{"formula": "Cu2S11Sc6Sn", "sg": "Pnma", "case": "(120) slab, from the bulk band edges", "xc": "ML-r²SCAN+rVV10", "ionization energy [eV]": 5.32}